Estimates, from a fitted model

Columns: ML-estimated average atomic volume [Å³]; ML-estimated thermal conductivity [W/(m K)]; ML-estimated energy of formation [eV/atom]; ML-estimated Debye temperature Θ_D [kelvin]; ML-estimated incompressibility [GPa]
Cs0.2Rb0.8ScS2, 24.7 2.05 -2.0 312 50
RbCoGeS3, 24.6 1.33 -0.8 219 26
PrZnPS, 21.8 2.14 -1.5 326 77
AlTlP2Se6, 26.2 0.80 -0.46 155 22
Si2H18C6O, 9.98 2.90 -0.27 276 7.8
Cu2Hg7P4I6, 28.5 0.57 -0.21 129 30
Ni0.29Co1.71ScTaO6, 10.95 2.97 -2.6 494 180
Li2SrMgN2O8, 10.92 1.99 -1.7 457 58
BiI2, 41.8 0.65 -0.35 106 15
Cs2CdSnSe4 [R3c, #161], 35.2 0.53 -1.0 131 16
TaAl5Pd3, 15.29 22.1 -0.67 376 160
SmMnS2IO6, 16.99 1.68 -2.0 266 45
RbNdW2O8, 14.20 2.43 -2.7 307 100
P7H9OsCl2, 14.28 2.04 -0.24 261 19
CaDy2CuO5 [Pnma, #62], 12.90 2.50 -3.1 421 130
TbYO3, 14.36 3.12 -3.9 446 150